Neural-network predictions for known or invented materials (not simulated directly).

tetragonal Al5Rh4Ta (space group P4/mmm), (112) surface by ML-r2SCAN -> work function 4.67 eV